Surrogate-model predictions

Q: What does ML-estimated HSE06 give for a fluorine interstitial paired with an extra, interstitial iron atom in HfO2 (space group Pca21) (remark: shallow levels aren't counted)?
A: The transition level above valence band (0/-1) is 3.79 eV.